Properties predicted by machine learning for known or invented materials (not simulated directly).

We ran ML-PBEsol+U on InLiF4 (I4/mcm) and found that its highest polar LO phonon frequency is 595 1/cm.
We ran ML-r²SCAN+rVV10 and r²SCAN on Ca10LaCuGe3Te15 (P63/mmc) and found that its highest polar LO phonon frequency is 229 1/cm.
We ran ML-DFT (r2SCAN) on Sc11V3O24 (#1) and found that its highest polar LO phonon frequency is 868 1/cm.
We ran ML-r²SCAN and r²SCAN+rVV10 on RbHI (#52) and found that its highest polar LO phonon frequency is 1841 1/cm.
We ran ML-DFT (r2SCAN) on CaY2HfSe6 (#74) and found that its highest polar LO phonon frequency is 265 1/cm.
We ran ML-DFT (r2SCAN) on Mg3TeS2 (#9) and found that its highest polar LO phonon frequency is 395 1/cm.
We ran ML-r²SCAN and r²SCAN+rVV10 on CsYTe2 (#2) and found that its highest polar LO phonon frequency is 189 1/cm.
When ZrMo2N4 (#60) is calculated with ML-DFT (r2SCAN), the highest polar LO phonon frequency is 757 1/cm.
We ran ML-DFT (r2SCAN) on Pr3Si2O7F3 (#4) and found that its highest polar LO phonon frequency is 1061 1/cm.
When TlIrS4 (C2/c) is calculated with ML-r²SCAN+rVV10 and r²SCAN, the highest polar LO phonon frequency is 454 1/cm.
When Sr3Ti2O7 (#145) is calculated with ML-DFT (r2SCAN), the highest polar LO phonon frequency is 801 1/cm.
When K3Pa2Ag3O8 (#2) is calculated with ML-r²SCAN and HSE06, the highest polar LO phonon frequency is 721 1/cm.
We ran ML-DFT (r2SCAN) on MgY2F8 (#42) and found that its highest polar LO phonon frequency is 601 1/cm.
We ran ML-DFT (r2SCAN) on Bi3AuGeS7 (#173) and found that its highest polar LO phonon frequency is 397 1/cm.
We ran ML-DFT (r2SCAN) on double perovskite Sr2AlSbO6 and found that its highest polar LO phonon frequency is 788 1/cm.
When V5Te12P5S8 (C2/c) is calculated with ML-r²SCAN+rVV10 and r²SCAN, the highest polar LO phonon frequency is 536 1/cm.
When BaSr3Bi2O (I4mm) is calculated with ML-r²SCAN and r²SCAN+rVV10, the highest polar LO phonon frequency is 305 1/cm.
When Ba3Ca6Bi2P4 (#10) is calculated with ML-r²SCAN and r²SCAN+rVV10, the highest polar LO phonon frequency is 319 1/cm.
When Hf2MoO7 (#9) is calculated with ML-DFT (r2SCAN), the highest polar LO phonon frequency is 939 1/cm.
We ran ML-r²SCAN and r²SCAN+rVV10 on HfZrW4O16 (#15) and found that its highest polar LO phonon frequency is 1019 1/cm.
When BaY2ZnS5 (I4/mcm) is calculated with ML-DFT (r2SCAN), the highest polar LO phonon frequency is 390 1/cm.
When CaMg(GeO3)2 (#148) is calculated with ML-DFT (r2SCAN), the highest polar LO phonon frequency is 784 1/cm.
We ran ML-r²SCAN+rVV10 and PBEsol+U on CrSiSe3 (R-3) and found that its highest polar LO phonon frequency is 481 1/cm.
We ran ML-r²SCAN and HSE06 on KCuMoAsO7 (#2) and found that its highest polar LO phonon frequency is 951 1/cm.
When double perovskite LiSm2OsO6 is calculated with ML-r²SCAN and HSE06, the highest polar LO phonon frequency is 704 1/cm.
We ran ML-r²SCAN+U and HSE06 on Rb3Co2F7 (#5) and found that its highest polar LO phonon frequency is 470 1/cm.
We ran ML-DFT (r2SCAN) on La4Ag4O4Se3S (#74) and found that its highest polar LO phonon frequency is 531 1/cm.
We ran ML-r²SCAN+rVV10 and HSE06 on C16H12Cl2CoN8 (#2) and found that its highest polar LO phonon frequency is 3337 1/cm.
When Na2AgPS4 (#4) is calculated with ML-r²SCAN and r²SCAN+rVV10, the highest polar LO phonon frequency is 581 1/cm.
We ran ML-DFT (r2SCAN) on Ag2GaAlS4 (#164) and found that its highest polar LO phonon frequency is 437 1/cm.
When CaAgAlF6 (#4) is calculated with ML-DFT (r2SCAN), the highest polar LO phonon frequency is 695 1/cm.
We ran ML-r²SCAN and HSE06 on Na3Zr6Sc8RuO28 (#59) and found that its highest polar LO phonon frequency is 814 1/cm.